Estimates from a network trained on simulations.

- Cs2GeSnTe4 (space group C2): ML-r2SCAN+rVV10 mean lattice thermal conductivity with one isotope of each element at 300 K by the Boltzmann equation in r2SCAN 0.255 W/(m K)
- Ag3AuC4Ru4Y8 (space group P63/mmc): ML-r2SCAN plasma energy in r2SCAN 2.32 eV
- solid solution of oxygen in copper at a temperature of 650 K: ML-r2SCAN free energy of segregation to grain boundaries -0.83 eV
- Os(0001)/LiGaO2(100) (β-NaFeO2 structure) interface: ML-r2SCAN+rVV10 with HSE06 band edges electron barrier 1.88 eV
- MnB (manganese monoboride) (space group Pnma), B_Mn + Mn_B antisite pair, charge: 0: ML-r2SCAN energy to exchange two nearby atoms 6.49 eV
- O7RuZn3 (space group P4/mbm): ML-r2SCAN formation energy -1.06 eV per atom
- Ag2LiPSe4 (space group P312): ML-GW (G0W0@r2SCAN) predicted band gap 1.93 eV
- Cr3La2O12 (space group C222): ML-r2SCAN predicted band gap 2.62 eV